Estimates for ideal, clean interfaces

surrogate r²SCAN+rVV10 gives cubic TbHg(110) on antifluorite Be2C(111) (remark: this method failed a lab check: work of separation) an interface separation energy of 1.38 J/m^2.

surrogate r²SCAN+rVV10 predicts that P63/mmc Ta2AlC(0001) on Pnma Ir2Si(001) has an interface separation energy of 5.63 J/m^2.

surrogate r²SCAN+rVV10 gives fcc Al(111) on cubic AlAs(100) (remark: this method failed a lab check: work of separation) an interface separation energy of 1.23 J/m^2.

surrogate r²SCAN+rVV10 predicts that Tl(0001) on a Nb-ended 211 MAX-type Nb2AlC(0001) substrate (remark: this method has passed no lab check, and failed one on pairs that react) has a work of interfacial separation per unit area of 2.4 J/m^2.

surrogate r²SCAN+rVV10 predicts that Fm-3m TaC(100) on R-3m NaTmS2(10-14) (remark: this method failed a lab check: work of separation) has an interface separation energy of 0.81 J/m^2.

surrogate r²SCAN+rVV10 predicts that C2/m TiO(201) on P21/m Nb2Se3(10-1) has an interface separation energy of 1.52 J/m^2.

surrogate r²SCAN+rVV10 gives trigonal Ni2In3(01-11) on hexagonal VB2(10-12) an interface separation energy of 3.07 J/m^2.

surrogate r²SCAN+rVV10 gives orthorhombic V6Si5(010) on cubic ScS(100) an interface separation energy of 2 J/m^2.

surrogate r²SCAN+rVV10 gives hexagonal Ti2InN(10-10) on orthorhombic BaZnOS(110) (remark: this method failed a lab check: work of separation) an interface separation energy of 1.7 J/m^2.

surrogate r²SCAN+rVV10 gives tetragonal Ti5Se4(100) on triclinic Ca2V2O7(001) (remark: this method failed a lab check: work of separation) an interface separation energy of 0.88 J/m^2.

surrogate r²SCAN+rVV10 predicts that tetragonal Ba2Nb5O9(001) on cubic Cu3NbSe4(100) (remark: this method failed a lab check: work of separation) has an interface separation energy of 1.47 J/m^2.

surrogate r²SCAN+rVV10 predicts that tetragonal Sn(100) on tetragonal Bi2O2Se(112) (remark: this method failed a lab check: work of separation) has an interface separation energy of 0.62 J/m^2.

surrogate r²SCAN+rVV10 predicts that tetragonal Nb5Se4(110) on hexagonal SrAgP(10-10) (remark: this method failed a lab check: work of separation) has an interface separation energy of 0.58 J/m^2.

surrogate r²SCAN+rVV10 predicts that cubic Sc3InN(100) on cubic NbC(100) has an interface separation energy of 3.79 J/m^2.

surrogate r²SCAN+rVV10 gives tetragonal Sn(101) on fcc Au(110) an interface separation energy of 1.94 J/m^2.

surrogate r²SCAN+rVV10 gives Pm-3m Ti3AlC(111) on I41/amd YPO4(110) (remark: this method failed a lab check: work of separation) an interface separation energy of 1.91 J/m^2.

surrogate r²SCAN+rVV10 predicts that cubic ZrMo2(111) on tetragonal TiH2(101) has an interface separation energy of 4.11 J/m^2.

surrogate r²SCAN+rVV10 gives orthorhombic MgB4(101) on cubic BP(100) an interface separation energy of 3.33 J/m^2.

surrogate r²SCAN+rVV10 predicts that Au(001) on a HfO2(001) (baddeleyite type) substrate (remark: this method failed a lab check: a work of adhesion's change between two substrates) has a work of interfacial separation per unit area of 0.82 J/m^2.

surrogate r²SCAN+rVV10 gives cubic CoGa(111) on tetragonal HfSiS(001) an interface separation energy of 1.82 J/m^2.

surrogate r²SCAN+rVV10 predicts that tetragonal Nb5Si3(100) on tetragonal Zr3GeO8(001) (remark: this method failed a lab check: work of separation) has an interface separation energy of 2.65 J/m^2.

surrogate r²SCAN+rVV10 gives orthorhombic W2C(010) on orthorhombic Ni2Ge(101) an interface separation energy of 4.2 J/m^2.

surrogate r²SCAN+rVV10 gives rutile IrO2(100) on cubic Nb3Sn(100) an interface separation energy of 5.09 J/m^2.

surrogate r²SCAN+rVV10 gives orthorhombic FeAl3Si2(001) on hexagonal BaAg5(10-10) an interface separation energy of 2.37 J/m^2.